Output of a DFT surrogate for materials that may not exist (not first-principles results):

compound & space group & system & theory & formation energy [eV] \\
\hline
tetragonal Eu$_2$SbAs & P-4m2, tetragonal & neutral V$_{\mathrm{As}}$, arsenic-rich environment & ML-r2SCAN+rVV10 & 1.81 \\
hexagonal AuPd$_7$Tl$_6$ & P-62m, hexagonal & neutral V$_{\mathrm{Pd}}$, palladium-rich environment & ML-r2SCAN & 0.31 \\
cubic Pd$_3$Rh & Pm-3m, cubic & neutral V$_{\mathrm{Pd}}$, palladium-rich environment & ML-r2SCAN & 1.29 \\
orthorhombic Sc$_2$SiO & Cmcm, orthorhombic & neutral V$_{\mathrm{Si}}$, silicon-rich environment & ML-r2SCAN & 2.26 \\
orthorhombic Ag$_3$Cl$_3$F & Cmcm, orthorhombic & neutral V$_{\mathrm{Ag}}$, silver-rich environment & ML-r2SCAN+rVV10 & 1.04 \\
orthorhombic In$_3$Y$_2$N$_5$ & Pbam, orthorhombic & neutral V$_{\mathrm{N}}$, nitrogen-rich environment & ML-r2SCAN+rVV10 & 0.76 \\
orthorhombic SnCaAg$_2$S$_4$ & Pmn2$_1$, orthorhombic & neutral V$_{\mathrm{S}}$, sulfur-rich environment & ML-r2SCAN+rVV10 & 1.73 \\
rhombohedral Cu$_2$PuRa$_3$B$_3$H$_{20}$ & R-3m, rhombohedral & neutral V$_{\mathrm{Cu}}$, copper-rich environment & ML-r2SCAN & 0.35 \\
tetragonal RhMg$_2$Er$_2$ & I4/mmm, tetragonal & neutral V$_{\mathrm{Rh}}$, rhodium-rich environment & ML-r2SCAN & 2.32 \\
orthorhombic Mn$_2$P$_4$O$_{13}$ & C222$_1$, orthorhombic & neutral V$_{\mathrm{Mn}}$, manganese-rich environment & ML-r2SCAN+U & 9.82 \\
tetragonal IrRh$_2$Ni$_5$ & I4/mmm, tetragonal & neutral V$_{\mathrm{Rh}}$, rhodium-rich environment & ML-r2SCAN & 1.47 \\
cubic Pd$_6$La$_2$H & Fm-3m, cubic & neutral V$_{\mathrm{Pd}}$, palladium-rich environment & ML-r2SCAN & 0.92 \\